{"formula": "CaCuPtGe2", "sg": "Pmn2_1, #31", "xc": "ML-r2SCAN", "reflectance at 650 nm [%]": 53.5}
{"formula": "Sr2PtSi5", "sg": "Cmcm, #63", "xc": "ML-r2SCAN", "reflectance at 650 nm [%]": 50.9}
{"formula": "BaPd2Ni10", "sg": "Pm, #6", "xc": "ML-r2SCAN", "reflectance at 650 nm [%]": 63.7}
{"formula": "TiRhPtAl7", "sg": "I4mm, #107", "xc": "ML-r2SCAN", "reflectance at 650 nm [%]": 55.5}
{"formula": "Sc3HfTa2N6", "sg": "Cmcm, #63", "xc": "ML-r2SCAN", "reflectance at 650 nm [%]": 70.7}
{"formula": "Ti5B6", "sg": "Cmmm, #65", "xc": "ML-r2SCAN", "reflectance at 650 nm [%]": 47.2}
{"formula": "PtTiGa2", "sg": "P-1, #2", "xc": "ML-r2SCAN", "reflectance at 650 nm [%]": 54.2}
{"formula": "Sc3Rh7As4", "sg": "C2/m", "xc": "ML-r2SCAN", "reflectance at 650 nm [%]": 53.7}